Task: estimate the ML-r2SCAN with HSE06 band edges result for Tiᵢ in cubic germanium (space group Fd3̄m) (remark: further charges may be stable).
Answer: (0/+1) thermodynamic transition level above the valence band edge 0.57 eV

Task: estimate the ML model of a calculation of effective masses (r2SCAN on HSE06's structure, without spin-orbit coupling) result for orthorhombic lutetium stannate (space group Imma).
Answer: average hole effective mass 1.72 m₀

Q: What does ML-r2SCAN+rVV10 give for triclinic CaZn₂I₃Cl₃ (space group P1̄)?
A: The hole mass is 2.20 m₀.

Q: What does ML-r2SCAN give for a (112̄0)-oriented surface of trigonal BaCu₇Ga₄Nb₄O₂₄ (space group P3m1)?
A: The ionization potential is 5.89 eV.